Estimates from a network trained on simulations for materials that may not exist (not first-principles results).

At the ML-r²SCAN level, a neutral O vacancy in Sr2Sc2O5 (space group Imm2) (O-rich) shows a ΔEf of 6.36 eV.
According to ML-r²SCAN, a tetragonal AgCuMnGeTe4(110) slab (space group I-4, #82) has a H2O adsorption energy (r2SCAN) of -0.69 eV.
At the ML-r2SCAN and r2SCAN+rVV10 level, hexagonal praseodymium oxysulfide (space group P6_3/mmc, #194) shows a static relative permittivity of 13.9.
At the ML-r2SCAN+U level, monoclinic KBS4O12Cl4 (space group Cc, #9) (at T = 300 K) shows a phonon thermal conductivity of the isotopically pure crystal of 0.59 W/mK.
According to ML-r2SCAN+rVV10 with HSE06 band edges, Os(0001) on top of corundum-type Ga2O3(11−20) has a ΦBn of 1.14 eV.
According to ML-r2SCAN with HSE06 band edges, Sm_Ca in hexagonal CaCuP (space group P6_3/mmc, #194) (in the growth limit that most favours this defect) (remark: further charges may be stable) has a defect formation energy with EF halfway between the VBM and CBM of 0.81 eV.
At the ML-r²SCAN level, ZrB12/InGaP2(110) shows an interface energy of 1.47 J m-2.
At the ML-r2SCAN+rVV10 level, Cd(0001) on MgAl2O4(001) (spinel structure) (remark: this method failed a lab check) shows a work of separation of 0.47 J m-2.